Q: What does ML-r2SCAN give for orthorhombic potassium nickel fluoride (KNiF₃) [Pnma]?
A: The vibrational free energy (200 K) is 28.4 meV/atom.

Task: estimate the ML-r2SCAN result for trigonal barium tantalum niobium oxide (BaTaNbO₆) [P3̄1c].
Answer: vibrational free energy (200 K) 48.7 meV/atom

Q: What does ML-r2SCAN give for hexagonal BaPt₂Al₉ intermetallic [P6/mmm]?
A: The vibrational free energy (200 K) is 19.6 meV/atom.

Q: What does ML-r2SCAN give for tetragonal lanthanum vanadium silicide (LaV₂Si₂) [I4/mmm]?
A: The vibrational free energy (200 K) is 27.3 meV/atom.

Q: What does ML-r2SCAN give for orthorhombic Mg₃Cs₅ClF₁₄ [Immm]?
A: The vibrational free energy (200 K) is 17.3 meV/atom.

Q: What does ML-r2SCAN give for tetragonal Bi₂ErO₄I [P4/mmm]?
A: The vibrational free energy (200 K) is 24.3 meV/atom.

Task: estimate the ML-r2SCAN result for monoclinic AgSbSeS [Pm].
Answer: vibrational free energy (200 K) -15.4 meV/atom

Task: estimate the ML-r2SCAN result for Dy3CuSnS7 [P63].
Answer: vibrational free energy (200 K) 12.0 meV/atom

Task: estimate the ML-r2SCAN result for orthorhombic barium rhodium tantalum oxide (Ba₄RhTaO₈) [Cmmm].
Answer: vibrational free energy (200 K) 35.7 meV/atom

Task: estimate the ML-r²SCAN+U result for MnMgF6 [R-3].
Answer: vibrational free energy (200 K) 53.0 meV/atom

Q: What does ML-r2SCAN give for rhombohedral manganese iridium telluride (Mn₃IrTe₈) [R3̄m]?
A: The vibrational free energy (200 K) is -10.6 meV/atom.

Q: What does ML-r2SCAN give for cubic CuMg intermetallic [P2₁3]?
A: The vibrational free energy (200 K) is 13.0 meV/atom.

Q: What does ML-r2SCAN give for monoclinic LaB₃Sc₄O₁₂ [Pm]?
A: The vibrational free energy (200 K) is 81.9 meV/atom.

Q: What does ML-r²SCAN+U give for orthorhombic barium cobalt iron oxide (Ba₃CoFe₂O₈) [Pmm2]?
A: The vibrational free energy (200 K) is 37.9 meV/atom.

Task: estimate the ML-r²SCAN+rVV10 result for rhombohedral In₂Sr₃Te₂S₄ [R3̄m].
Answer: vibrational free energy (200 K) -2.2 meV/atom

Task: estimate the ML-r2SCAN result for orthorhombic SeS₂ [P2₁2₁2₁].
Answer: vibrational free energy (200 K) 8.7 meV/atom

Task: estimate the ML-r²SCAN+rVV10 result for FrLuZnTe3 [Cmcm].
Answer: vibrational free energy (200 K) -25.7 meV/atom

Q: What does ML-r²SCAN+U give for monoclinic CuH₂P₂O₇ [C2/c]?
A: The vibrational free energy (200 K) is 122.1 meV/atom.

Task: estimate the ML-r2SCAN result for L21 SnMnCu₂.
Answer: vibrational free energy (200 K) -5.9 meV/atom

Q: What does ML-r2SCAN give for cubic molybdenum platinum carbide (Mo₄Pt₂C) [Fd3̄m]?
A: The vibrational free energy (200 K) is 19.9 meV/atom.

Q: What does ML-r2SCAN give for triclinic Rb₂AsNO₆ [P1̄]?
A: The vibrational free energy (200 K) is 56.5 meV/atom.

Q: What does ML-r2SCAN give for tetragonal lutetium manganese germanide (Lu₁₁Mn₂Ge₁₁) [I4̄m2]?
A: The vibrational free energy (200 K) is -5.3 meV/atom.

Task: estimate the ML-r²SCAN+rVV10 result for orthorhombic Zn₃SeS₂ [Fdd2].
Answer: vibrational free energy (200 K) 14.7 meV/atom

Q: What does ML-r2SCAN give for RuSb2 [P-42m]?
A: The vibrational free energy (200 K) is 6.0 meV/atom.